Estimated by a model fitted to DFT

ML-predicted HSE06 gives an extra Fe atom between lattice sites adjacent to a single H interstitial in cuprite Cu2O a complex binding energy for total charge +1 of 1.01 eV. ML-HSE06 predicts that As on the F site paired with Ti substituting for Ca in CaF2 [Fm-3m] has a charge-conserving binding energy for As_F(0) + Ti_Ca(+1) → As_F–Ti_Ca(+1) of 2.42 eV. estimated hybrid DFT (HSE06) predicts that Ti on C's site next to interstitial vanadium (V, which isn't a vacancy) in 4H-SiC [P63mc] has a pairing energy for Ti$_{\mathrm{C}}^{×}$ + vanadium$_{\mathrm{i}}^{••}$ → (Ti$_{\mathrm{C}}$–vanadium$_{\mathrm{i}}$)$^{••}$ (positive means attraction) of 1 eV. ML-estimated HSE06 predicts that Ti on the Hf sublattice with a single Ba atom replacing Zr as its nearest neighbour in HfZrO4 [Pc] (an ordered alloy) has a E_B (neutral) of 0.84 eV. ML-HSE06 gives substitutional arsenic on the oxygen sublattice paired with magnesium in place of one hafnium atom in ferroelectric orthorhombic HfO2 a Fermi-level-dependent binding energy at mid-gap of 0 eV. ML-HSE06 predicts that a single Si atom replacing Ga immediately neighbouring substitutional Si on the Ga site in monoclinic Ga2O3 has a Fermi-level-dependent binding energy at mid-gap of -0.3 eV. surrogate HSE06 gives the Li_Mo-Si_S complex in 2H-MoS2 [P63/mmc] a binding energy for all-neutral constituents of 2.2 eV. ML-predicted HSE06 gives a Cr_i interstitial next to a F_i interstitial in monoclinic ZrO2 [P21/c] a pair binding energy (Cr_i(0) + F_i(-1) → Cr_i–F_i(-1)) of 0.29 eV.